Approximate values from a learned model for materials that may not exist (not calculations).

amorphous SiAlSrOxNy (Si:Al:Sr = 49:36:15, O:N = 73:27) | ML-DFT-r2SCAN (remark: a learned potential made the glass) | static k value: 8.1
amorphous Al39Si29Zr18B14 oxide | ML-DFT-r2SCAN (remark: a learned potential made the glass) | static k value: 7.8
amorphous Si₀.₆₇Nb₀.₂₄Al₀.₀₉O₂.₀₇₅ | ML-DFT-r2SCAN (remark: a learned potential made the glass) | static k value: 5.90
amorphous Ti₀.₁₉Ba₀.₁₁Te₀.₁₃Se₀.₅₇ | ML-DFT-r2SCAN (remark: a learned potential made the glass) | static k value: 20.6